{"formula": "amorphous Zr71Cu29 oxide", "xc": "ML-r2SCAN+rVV10", "remark": "a learned potential made the glass", "Young's modulus [GPa]": 126}
{"formula": "Ba0.65Al0.24Hf0.11Ox glass", "xc": "ML-r2SCAN+rVV10", "remark": "a learned potential made the glass", "Young's modulus [GPa]": 53}
{"formula": "In–Ge–Sb–Te glass (35 at.% In, 15 at.% Ge, 12 at.% Sb and 38 at.% Te)", "xc": "ML-r2SCAN+rVV10", "remark": "a learned potential made the glass", "Young's modulus [GPa]": 33}
{"formula": "non-crystalline Al–In–As (50 at.% Al, 43 at.% In and 7 at.% As)", "xc": "ML-r2SCAN+rVV10", "remark": "a learned potential made the glass", "Young's modulus [GPa]": 57}